These calculated values have been blurred a little, so none is exact.

The approximate HSE06 with spin–orbit coupling number for the hole barrier from the first layer into the second of InₓAl₁₋ₓAs (x = 0.3125)/InAs₁₋ₓPₓ (x = 0.375), pseudomorphic on InP(110) is about -0.52 eV.
At the approximate HSE06 with spin–orbit coupling level, the hole barrier from the first layer into the second for InₓAl₁₋ₓP (x = 0.625)/InₓGa₁₋ₓP (x = 0.25), pseudomorphic on GaAs(110) is about -0.14 eV.
Result for In0.25Al0.75P/AlAs0.75P0.25 on AlAs(001), approximate HSE06 with spin–orbit coupling level, hole barrier from the first layer into the second: about -0.22 eV.
For a system consisting of In0.875Ga0.125As/Al0.6875Ga0.3125As0.1875Sb0.8125 on InAs(001), the approximate HSE06 with spin–orbit coupling hole barrier from the first layer into the second is -0.2 eV.
Density functional theory with approximate dielectric-dependent hybrid with spin–orbit coupling puts the hole barrier from the first layer into the second for CaSnO₃/LaGaO₃, pseudomorphic on LSAT(001) at -0.69 eV.
Approximate HSE06 with spin–orbit coupling predicts the hole barrier from the first layer into the second for Al₀.₈₇₅Ga₀.₁₂₅As₀.₄₃₇₅P₀.₅₆₂₅/GaAs, pseudomorphic on GaAs(001) to be -0.89 eV.
Estimated hole barrier from the first layer into the second for GaAs0.5Sb0.5/AlAs0.4375Sb0.5625 on InP(110) (approximate HSE06 with spin–orbit coupling): 0.40 eV.
